Learned estimates of DFT results for materials that may not exist:

We ran ML-r²SCAN on Al₂Ga₂N₁₁NaW₃ (No. 8) and found that its mean electron effective mass is 1.24 electron masses.